Machine-learning estimates.

Formula & Symmetry & Functional & E$_{form}$ (SOC) [eV per atom] \\
\hline
LaNbZn & P4/nmm & ML-r²SCAN & -0.1 \\
AuLa$_{2}$Zn$_{2}$ & C2/m & ML-r²SCAN & -0.5 \\
Au$_{2}$Ni$_{4}$Sn$_{7}$ & C2/m & ML-r²SCAN & -0.2 \\
Ga$_{3}$MoRu$_{4}$ & I4/mmm & ML-r2SCAN+rVV10 & -0.4 \\